Crystal & Theory & Remark & Reversible work per unit area to separate the interface into two free surfaces [J/m^2] \\
\hline
CoAl(110) on Si-ended La2SiO5(010) (X1 oxyorthosilicate structure) & ML-r²SCAN+rVV10 & this method failed a lab check & 0.97 \\
N-terminated Ta$_{2}$N(11−21) with a Ce(001) overlayer & ML-r²SCAN+rVV10 & this method failed a lab check & 2.99 \\
N-terminated MoN(11−20) with a NiAl(110) overlayer & ML-r²SCAN+rVV10 & this method failed a lab check & 1.78 \\
Ni$_{2}$B(101) with a Pt$_{3}$Sn(111) overlayer & ML-r²SCAN+rVV10 & this method failed a lab check & 3.61 \\
tungsten carbide-type TaN(10−10) with a Pt(111) overlayer & ML-r²SCAN+rVV10 & this method failed a lab check & 2.46 \\
Tl(0001) on Al2O3(100) (β-gallia structure) & ML-r²SCAN+rVV10 & this method failed a lab check & 0.38 \\
Al-terminated Ti$_{2}$AlN(0001) with a Zn(0001) overlayer & ML-r²SCAN+rVV10 & this method failed a lab check & 1.67 \\
Ni(001) on ZnTiO3(10−14) (ilmenite structure) & ML-r²SCAN+rVV10 & this method failed a lab check & 1.70 \\
Al-terminated Ta$_{2}$AlC(0001) with a Pb(001) overlayer & ML-r²SCAN+rVV10 & this method failed a lab check & 1.48 \\
Bi(0001) on TiB(101) (FeB structure) & ML-r²SCAN+rVV10 & this method failed a lab check & 1.42 \\
ZrO2-terminated BaZrO$_{3}$(001) with a Re(0001) overlayer & ML-r²SCAN+rVV10 & this method failed a lab check & 1.41 \\
polar orthorhombic hafnia-type ZrO$_{2}$(110) with a W(110) overlayer & ML-r²SCAN+rVV10 & this method failed a lab check & 2.06 \\